RaCr4Si3Au2O19 (I-4) by ML-DFT (r2SCAN) -> static k value 8.9
CsY2Ag13S10 (C2) by ML-DFT (r2SCAN) -> static k value 16.5
Na4LiAgAl2F12 (R3) by ML-DFT (r2SCAN) -> static k value 8.6
Hf3Ge7WO23 (P-1) by ML-DFT (r2SCAN) -> static k value 19.5
Cs2AgInBr6 (caesium silver indium bromide) (R-3m) by ML-r2SCAN and r2SCAN+rVV10 -> static k value 8.5
rhombohedral samarium monoaluminate by ML-DFT (r2SCAN) -> static k value 25.8
Mg2Hf3O8 (P63mc) by ML-r2SCANh -> static k value 13.8
CsZn2(BO3)Br2 (R32) by ML-DFT (r2SCAN) -> static k value 5.00
BaLaCuTeSe2 (Cmcm) by ML-r2SCAN and r2SCAN+rVV10 -> static k value 13.6
LaB2O4Br (P-1) by ML-DFT (r2SCAN) -> static k value 10.3
MgScBiO4 (Imma) by ML-DFT (r2SCAN) -> static k value 24.4
MgHgGe2As4 (I-4) by ML-r2SCANh -> static k value 16.4